# Approximate values from a learned model (not simulated directly)

We ran ML-r2SCAN meta-GGA on LuAgS2 in Pnma (at 300 K) and found that its isotopically pure lattice thermal conductivity is 1.1 W/(m K).
When Rb2SrUVAg3Te8 in P-1 (at 300 K) is calculated with ML-r2SCAN+rVV10, the isotopically pure lattice thermal conductivity is 0.5 W/(m K).
We ran ML-r2SCAN meta-GGA on Ba3Al3TaZr2O14 in P321 and found that its mean lattice thermal conductivity with one isotope of each element at 300 K by the Boltzmann equation in r2SCAN is 3.2 W/(m K).
When MgBeS2 in P-1 (temperature: 300) is calculated with ML-r2SCAN+rVV10, the mean lattice thermal conductivity with one isotope of each element at 300 K by the Boltzmann equation in r2SCAN is 9 W/(m K).
When BaLa2O4 in Pnma (at 300 K) is calculated with ML-r2SCAN meta-GGA, the isotopically pure lattice thermal conductivity is 2.1 W/(m K).
When InFeS3 in I4_122 (at 300 K) is calculated with ML-r2SCAN meta-GGA, the isotopically pure lattice thermal conductivity is 3.1 W/(m K).
When BaP10 in Cmc2_1 (at 300 K) is calculated with ML-r2SCAN+rVV10, the isotopically pure lattice thermal conductivity is 2.5 W/(m K).
We ran ML-r2SCAN meta-GGA on Be3CdTe4 in Fm-3m and found that its mean lattice thermal conductivity with one isotope of each element at 300 K by the Boltzmann equation in r2SCAN is 8 W/(m K).
When SrGaTaO5 in C2/c (at 300 K) is calculated with ML-r2SCAN meta-GGA, the isotopically pure lattice thermal conductivity is 4 W/(m K).
We ran ML-r2SCAN meta-GGA on SrBe3O4 in P-62c and found that its mean lattice thermal conductivity with one isotope of each element at 300 K by the Boltzmann equation in r2SCAN is 10 W/(m K).
We ran ML-r2SCAN meta-GGA on Mg3Cu5O8 in Pmn2_1 (temperature: 300) and found that its mean lattice thermal conductivity with one isotope of each element at 300 K by the Boltzmann equation in r2SCAN is 13 W/(m K).
We ran ML-r2SCAN meta-GGA on YIn3Se6 in R3 (temperature: 300) and found that its mean lattice thermal conductivity with one isotope of each element at 300 K by the Boltzmann equation in r2SCAN is 1.4 W/(m K).
We ran ML-r2SCAN meta-GGA on YLu2Ga3O9 in P6_3cm (temperature: 300) and found that its mean lattice thermal conductivity with one isotope of each element at 300 K by the Boltzmann equation in r2SCAN is 12 W/(m K).
When Cu2HgSiTe2Se2 in P1 (temperature: 300) is calculated with ML-r2SCAN meta-GGA, the mean lattice thermal conductivity with one isotope of each element at 300 K by the Boltzmann equation in r2SCAN is 1.3 W/(m K).
We ran ML-r2SCAN meta-GGA on Si3GeC2N6 in I4_122 and found that its mean lattice thermal conductivity with one isotope of each element at 300 K by the Boltzmann equation in r2SCAN is 12 W/(m K).
We ran ML-r2SCAN+rVV10 on Mg2HgCaSe4 in P2_1/c (at 300 K) and found that its isotopically pure lattice thermal conductivity is 1.0 W/(m K).
When Rb3TlTc4Se10 in R3 (temperature: 300) is calculated with ML-r2SCAN+rVV10, the mean lattice thermal conductivity with one isotope of each element at 300 K by the Boltzmann equation in r2SCAN is 0.3 W/(m K).
When AgPd2F5 in Pnma (at 300 K) is calculated with ML-r2SCAN meta-GGA, the isotopically pure lattice thermal conductivity is 1.2 W/(m K).
We ran ML-r2SCAN meta-GGA on CaB2C2 in I-4m2 (at 300 K) and found that its isotopically pure lattice thermal conductivity is 43 W/(m K).
When Ba3LaCuAs4 in Pc is calculated with ML-r2SCAN meta-GGA, the mean lattice thermal conductivity with one isotope of each element at 300 K by the Boltzmann equation in r2SCAN is 1.4 W/(m K).
When CsRbSc2Se4O12 in P6_3mc (at 300 K) is calculated with ML-r2SCAN meta-GGA, the isotopically pure lattice thermal conductivity is 1.0 W/(m K).
We ran ML-r2SCAN meta-GGA on KAuP2 in C2/c and found that its mean lattice thermal conductivity with one isotope of each element at 300 K by the Boltzmann equation in r2SCAN is 1.5 W/(m K).
When RbAg3O2 in P-1 (at 300 K) is calculated with ML-r2SCAN meta-GGA, the isotopically pure lattice thermal conductivity is 0.9 W/(m K).
When NiZn2Zr2O7 in Imm2 (at 300 K) is calculated with ML-r2SCAN meta-GGA, the isotopically pure lattice thermal conductivity is 8 W/(m K).
When BaCdZnS3 in C2 (at 300 K) is calculated with ML-r2SCAN meta-GGA, the isotopically pure lattice thermal conductivity is 1.3 W/(m K).
When Al4B6O15 in R3 (at 300 K) is calculated with ML-r2SCAN meta-GGA, the isotopically pure lattice thermal conductivity is 15 W/(m K).
We ran ML-r2SCAN meta-GGA on Mg2ScNbO6 in R3 and found that its mean lattice thermal conductivity with one isotope of each element at 300 K by the Boltzmann equation in r2SCAN is 8 W/(m K).
When Tl2Ca2Hg2Mg3Ge4S16 in I-42d (temperature: 300) is calculated with ML-r2SCAN meta-GGA, the mean lattice thermal conductivity with one isotope of each element at 300 K by the Boltzmann equation in r2SCAN is 0.4 W/(m K).
When ordered Zn0.5Hg0.5S in P-4m2 (at 300 K) is calculated with ML-r2SCAN meta-GGA, the isotopically pure lattice thermal conductivity is 2.1 W/(m K).
We ran ML-r2SCAN meta-GGA on LiAlAgBS4 in Pnma (at 300 K) and found that its isotopically pure lattice thermal conductivity is 1.8 W/(m K).
We ran ML-r2SCAN+U on Sr3Mn2O6 in R-3c (at 300 K) and found that its isotopically pure lattice thermal conductivity is 5 W/(m K).
When MgB4S2O9 in P1 is calculated with ML-r2SCAN meta-GGA, the mean lattice thermal conductivity with one isotope of each element at 300 K by the Boltzmann equation in r2SCAN is 5 W/(m K).